A fitted model's guesses for possibly hypothetical materials (not first-principles results):

With an ML model of a learned potential, we obtain for amorphous Al56Si36Ta8 oxynitride with 30% N a density of 3.40 g/cm³.

Calculations on a-Si6Sb10Te69Se15 (at.%) with an ML model of a learned potential yield a density of 5.41 g/cm³.

With an ML model of a learned potential, we obtain for amorphous Y52Si37Mg11 oxide a density of 4.08 g/cm³.

Calculations on amorphous Si72Ta28 oxynitride with 31% N with an ML model of a learned potential yield a density of 4.10 g/cm³.

With an ML model of a learned potential, we obtain for amorphous Ge95La5 oxide a density of 3.33 g/cm³.

With an ML model of a learned potential, we obtain for a-Ge23Se53S24 (at.%) a density of 3.43 g/cm³.

Calculations on a-(SiO2)0.888(La2O3)0.037(Al2O3)0.032(MgO)0.043 with an ML model of a learned potential yield a density of 2.52 g/cm³.

Calculations on a-Sb34Te63S3 (at.%) with an ML model of a learned potential yield a density of 6.01 g/cm³.